CaRh2Si (space group P4/mmm)
functional: ML-r2SCAN
free-carrier plasma frequency: 4.17 eV